Q: What does ML-PBEsol give for the (11-1) IrPt<sub>36</sub>Rh<sub>4</sub>Y<sub>2</sub>Zn<sub>10</sub> surface [C2]?
A: The surface energy is 1.87 J/m2.

Q: What does ML-r2SCAN give for the (121) CoPt<sub>4</sub> surface [I4/m]?
A: The surface energy is 1.69 J/m2.

Task: estimate the ML-r2SCAN result for the (10-1) surface of Mn9Zn6FeBi3Ir [C2/m].
Answer: surface energy 0.87 J/m2

Q: What does ML-r2SCAN give for the (010) surface of VCrSi4 [P2]?
A: The surface energy is 2.03 J/m2.